1. CdAg8Hg7Sb7N (P4/mmm), (110) surface: an ML model of the study of adsorption in HSE06 (starting from r2SCAN+rVV10's structures) Ead of S using HSE06 -0.13 eV
2. NSc2Sn(0001) (P6_3/mmc): ML-RPBE energy of oxygen adsorption with the revised Perdew–Burke–Ernzerhof (RPBE) functional -3.30 eV
3. Ge4Hf5(10-10) (P6_3/mcm): an ML model of the study of adsorption in HSE06+D4 (starting from r2SCAN's structures) E_ads(O) from HSE06+D4 -3.27 eV
4. SnGeN2 (Pmc21), (010) surface: an ML model of the study of adsorption in HSE06+D4 (starting from r2SCAN+rVV10's structures) E_ads(H) from HSE06+D4 -0.06 eV
5. Se5Ga2Bi (I4/mcm), (211) surface: an ML model of the study of adsorption in HSE06 (starting from r2SCAN+rVV10's structures) Ead of O using HSE06 1.66 eV
6. CsK3Sn2Zn2(001) (Pm): an ML model of the study of adsorption in HSE06 (starting from r2SCAN's structures) Ead of S using HSE06 -1.40 eV
7. Ni4Pd13Sn3(110) (P4mm): ML-RPBE *OH adsorption energy ΔE from RPBE 0.24 eV
8. Ge2Mg2Th2Y(010) (Cm): an ML model of the study of adsorption in HSE06 (starting from r2SCAN's structures) Ead of O using HSE06 -3.14 eV
9. NiSrTe2(01-12) (P-3m1): an ML model of the study of adsorption in HSE06+D4 (starting from r2SCAN's structures) E_ads(O) from HSE06+D4 1.26 eV
10. C4CrMgN2Ti4(01-11) (P-3m1): an ML model of the study of adsorption in HSE06 (starting from r2SCAN's structures) Ead of H using HSE06 -0.77 eV
11. yttrium nitride(10-10) (P6_3mc): an ML model of the study of adsorption in HSE06+D4 (starting from r2SCAN's structures) E_ads(H) from HSE06+D4 -0.69 eV
12. FeHf2Zr(11-23) (R-3m): ML-RPBE energy of oxygen adsorption with the revised Perdew–Burke–Ernzerhof (RPBE) functional -3.02 eV